Surrogate-model predictions

According to ML-estimated r2SCAN+rVV10, the Rh(100)/TiSb2(112) interface has an interfacial work of separation of 3.66 J m⁻². At the ML-estimated r2SCAN+rVV10 level, the Pd(111)/B-terminated AlB2(0001) (aluminium diboride type) interface (remark: this method has passed no lab check, and failed one on pairs that react) shows an interfacial work of separation of 3.45 J m⁻².